Surrogate-model predictions

When the Ta4AlC3(0001) [P6_3/mmc]/Ba3P4(010) [Fdd2] interface is calculated with ML-predicted r2SCAN+rVV10 (remark: this method failed a lab check: work of separation), the W_sep is 2.13 J m⁻².

We ran ML-predicted r2SCAN+rVV10 on Fm-3m Rh(111) on R-3m Ti8C5(0001) and found that its W_sep is 5.98 J m⁻².

We ran ML-predicted r2SCAN+rVV10 on the HfTe3(001) [P2_1/m]/Cu2MgSiS4(010) [Pmn2_1] interface (remark: this method failed a lab check: work of separation) and found that its W_sep is 0.32 J m⁻².

When the ScAl3(111) [Pm-3m]/AuSn4(001) [Ccce] interface is calculated with ML-predicted r2SCAN+rVV10, the W_sep is 1.38 J m⁻².

We ran ML-predicted r2SCAN+rVV10 on P4132 Ta3Al2C(100) on Fm-3m MgS(100) (remark: this method failed a lab check: work of separation) and found that its W_sep is 1.33 J m⁻².

When the RuS2(100) [Pa-3]/SrS2(112) [I4/mcm] interface is calculated with ML-predicted r2SCAN+rVV10, the W_sep is 1.02 J m⁻².

When I41/amd BaCu2O2(001) on Fm-3m CeO2(110) is calculated with ML-predicted r2SCAN+rVV10, the W_sep is 1.35 J m⁻².

When I4/mmm Bi2O2Se(101) on R-3m Bi2Te3(0001) is calculated with ML-predicted r2SCAN+rVV10, the W_sep is 0.32 J m⁻².

When the YbHg(110) [Pm-3m]/ZrO2(111) [Fm-3m] interface is calculated with ML-predicted r2SCAN+rVV10 (remark: this method failed a lab check: work of separation), the W_sep is 1.33 J m⁻².

We ran ML-predicted r2SCAN+rVV10 on P63mc BeO(11-20) on F-43m CdSe(110) and found that its W_sep is 0.23 J m⁻².

We ran ML-predicted r2SCAN+rVV10 on Fm-3m VH2(111) on Fm-3m LaTe(100) and found that its W_sep is 1.14 J m⁻².

We ran ML-predicted r2SCAN+rVV10 on the Y2BiO2(001) [I4/mmm]/Pt2Si(100) [I4/mmm] interface and found that its W_sep is 3 J m⁻².

We ran ML-predicted r2SCAN+rVV10 on the Sr(0001) [P6_3/mmc]/VB2(10-12) [P6/mmm] interface and found that its W_sep is 2.36 J m⁻².

We ran ML-predicted r2SCAN+rVV10 on the ScPt(110) [Pm-3m]/Co3O4(110) [Fd-3m] interface (remark: this method failed a lab check: work of separation) and found that its W_sep is 4.36 J m⁻².

We ran ML-predicted r2SCAN+rVV10 on the Tb(0001) [P6_3/mmc]/Rb2PtCl6(111) [Fm-3m] interface (remark: this method failed a lab check: work of separation) and found that its W_sep is 2.05 J m⁻².

We ran ML-predicted r2SCAN+rVV10 on the HfSi(210) [Pnma]/TaP(103) [I4_1md] interface and found that its W_sep is 2.32 J m⁻².